Q: What does ML-r2SCAN with HSE06 band edges give for the NbGa3/Ga2AsSb(110) interface (remark: this method failed a lab check)?
A: The Schottky barrier height for electrons is 0.1 eV.

Q: What does ML-r2SCAN with HSE06 band edges give for the Sc5Si3/silicon(100) interface, with Mo segregation (remark: this method failed a lab check)?
A: The Schottky barrier height for electrons is 0.2 eV.

Task: estimate the ML-r2SCAN with HSE06 band edges result for the Sc3Si5/diamond(110) interface (remark: this method failed a lab check).
Answer: Schottky barrier height for electrons 4.3 eV

Q: What does ML-r2SCAN with HSE06 band edges give for the rhenium/silicon(100) interface (remark: this method failed a lab check)?
A: The Schottky barrier height for electrons is 0.5 eV.

Q: What does ML-r2SCAN with HSE06 band edges give for the vanadium disilicide/H-terminated diamond(110) interface (remark: this method failed a lab check)?
A: The Schottky barrier height for electrons is 4.9 eV.

Task: estimate the ML-r2SCAN with HSE06 band edges result for the platinum dibismuthide/gallium nitride (000-1) interface (remark: this method failed a lab check).
Answer: Schottky barrier height for electrons 2.0 eV

Q: What does ML-r2SCAN with HSE06 band edges give for the TaPd3/SiGe(100) interface (remark: this method failed a lab check)?
A: The Schottky barrier height for electrons is 0.7 eV.

Q: What does ML-r2SCAN with HSE06 band edges give for the PdSn3/4H-SiC(0001) interface (remark: this method failed a lab check)?
A: The Schottky barrier height for electrons is 1.5 eV.

Q: What does ML-r2SCAN with HSE06 band edges give for the Hf4CuSi4/zinc oxide (0001) interface (remark: this method failed a lab check)?
A: The Schottky barrier height for electrons is -0.9 eV.

Q: What does ML-r2SCAN with HSE06 band edges give for the TiCu2Al/F-terminated diamond(111) interface (remark: this method failed a lab check)?
A: The Schottky barrier height for electrons is 0.6 eV.

Q: What does ML-r2SCAN with HSE06 band edges give for the Hf2Au/gallium nitride (0001) interface (remark: this method failed a lab check)?
A: The Schottky barrier height for electrons is 0.9 eV.

Q: What does ML-r2SCAN with HSE06 band edges give for the Hf2Ga/aluminum nitride (10-10) interface (remark: this method failed a lab check)?
A: The Schottky barrier height for electrons is 2.4 eV.

Task: estimate the ML-r2SCAN with HSE06 band edges result for the Pt2Ga3/CdZnTe2(001) interface (remark: this method failed a lab check).
Answer: Schottky barrier height for electrons 0.6 eV

Task: estimate the ML-r2SCAN with HSE06 band edges result for the niobium monosulfide/SiGe(110) interface (remark: this method failed a lab check).
Answer: Schottky barrier height for electrons 0.5 eV

Q: What does ML-r2SCAN with HSE06 band edges give for the palladium antimonide/InGaP2(001) interface (remark: this method failed a lab check)?
A: The Schottky barrier height for electrons is 1.0 eV.

Task: estimate the ML-r2SCAN with HSE06 band edges result for LaSe on InGaAs2(110) (remark: this method failed a lab check).
Answer: Schottky barrier height for electrons 0.0 eV

Task: estimate the ML-r2SCAN with HSE06 band edges result for the ScZn/zinc telluride (001) interface (remark: this method failed a lab check).
Answer: Schottky barrier height for electrons 1.0 eV

Q: What does ML-r2SCAN with HSE06 band edges give for the chromium/zinc oxide (000-1) interface (remark: this method failed a lab check)?
A: The Schottky barrier height for electrons is -0.1 eV.

Task: estimate the ML-r2SCAN with HSE06 band edges result for Au2Ga on Ge(111) (remark: this method failed a lab check).
Answer: Schottky barrier height for electrons 0.7 eV

Q: What does ML-r2SCAN with HSE06 band edges give for Nb3Ga on Ge(001) (remark: this method failed a lab check)?
A: The Schottky barrier height for electrons is 0.5 eV.

Task: estimate the ML-r2SCAN with HSE06 band edges result for YGa6 on AlGaN2(000-1) (remark: this method failed a lab check).
Answer: Schottky barrier height for electrons 1.8 eV

Q: What does ML-r2SCAN with HSE06 band edges give for the Cu2As/aluminum arsenide (110) interface (remark: this method failed a lab check)?
A: The Schottky barrier height for electrons is 1.0 eV.

Task: estimate the ML-r2SCAN with HSE06 band edges result for the MoIr/zinc oxide (0001) interface (remark: this method failed a lab check).
Answer: Schottky barrier height for electrons 0.4 eV

Q: What does ML-r2SCAN with HSE06 band edges give for RhPb2 on CdSe(0001) (remark: this method failed a lab check)?
A: The Schottky barrier height for electrons is -0.1 eV.